The numbers that follow are not calculations or measurements: all are machine-learned estimates of what the specified method would give. Some random noise has been added.

System: the H interstitial at the interface of CoSi on SiGe(001) (remark: an idealized interface); functional: estimated r2SCAN; best-site segregation energy: about -1.35 eV.
Applied to one Hf atom in an interstitial position at the interface that Si(001) forms with Ir (fcc) (remark: an idealized interface), estimated r2SCAN gives the best-site segregation energy (interface minus semiconductor interior) as -3.5 eV.
At the estimated r2SCAN level, the interfacial segregation energy (energy at the preferred interface site, taking the semiconductor interior as zero) for the Cr_i defect in the interfacial region of ZrSi2/SiGe(110) (remark: an idealized interface) is -2.0 eV.
Method: estimated r2SCAN; property: segregation energy; structure: an interstitial vanadium atom at the boundary between Si(001) and a film of Rh (remark: an idealized interface); value: -2.6 eV.
Checked the estimated r2SCAN best-site segregation energy (interface minus semiconductor interior) for the YGe (CrB type)/Si(111) interface with interstitial Fe (remark: an idealized interface) and got about -1.6 eV.
Entry for one B atom in place of a host Ge atom at the interface that Ge(110) forms with La (remark: an idealized interface): estimated r2SCAN best-site segregation energy = -0.26 eV.
Estimated r2SCAN predicts the interface segregation energy (referenced to the dopant inside the semiconductor, negative if the best interface site attracts it) for an interface between Y2In and SiGe(001) containing substitutional P (remark: an idealized interface) to be -1.68 eV.
What does estimated r2SCAN give for the best-site segregation energy (interface minus semiconductor interior) of interstitial W at the boundary between Si(001) and a film of Zr5Ge3 (Mn5Si3 type) (remark: an idealized interface)? -2.9 eV.
The table lists the estimated r2SCAN segregation energy per dopant atom for B occupying one Ge site at the interface between ZrGe2 (C49) and Ge(110) (remark: an idealized interface) as -0.2 eV.
The estimated r2SCAN value of the interfacial segregation energy for the Pt (fcc)/Si(001) heterointerface hosting the Cl_i defect (remark: an idealized interface) is -3.45 eV.
The estimated r2SCAN value of the segregation energy (negative when the best interface site is more stable than a site inside the semiconductor) for the Al_Si substitutional defect where amorphous Ga2O3 meets Si3Ge(001) (remark: an idealized interface; a learned potential made the glass) is about -0.7 eV.
The value we adopt for the estimated r2SCAN minimum segregation energy (interface minus semiconductor interior, at the most favourable site) of an interface between amorphous Sc0.6La0.4O1.5 and Si(001) containing one Zn atom in an interstitial position (remark: an idealized interface; a learned potential made the glass) is -3.09 eV.
The predicted interfacial dopant segregation energy for an extra Na atom between lattice sites at the interface of Si(110) with an overlayer of PtSn (relaxed from COD 1539840) (remark: an idealized interface), using estimated r2SCAN, is -1.9 eV.
Result for N substituting for Si where ZrCu5 (relaxed from COD 1524372) meets Si(111) (remark: an idealized interface), estimated r2SCAN level, minimum segregation energy (interface minus semiconductor interior, at the most favourable site): about -2.7 eV.
Within the estimated r2SCAN approximation, the segregation energy per dopant atom for B substituting for Si at the interface that SiGe(110) forms with Nb (bcc) (remark: an idealized interface) takes the value about -0.1 eV.
The value we adopt for the estimated r2SCAN segregation energy (best interface site versus semiconductor bulk, negative values favour pile-up) of F at an interstitial site at the interface between RhSi and Si(001) (remark: an idealized interface) is -2.0 eV.
In the case of In substituting for Si at the buried interface of RhGa-covered Si(001) (remark: an idealized interface), the interface segregation energy (lowest-energy interface site minus semiconductor bulk site) from estimated r2SCAN is about -1.5 eV.
Property: dopant segregation energy (positive if the dopant prefers the semiconductor interior to every interface site); system: substitutional Te on the Ge site at the interface that Ge(001) forms with C49-TiSi2 (remark: an idealized interface); estimated r2SCAN value: -3.5 eV.
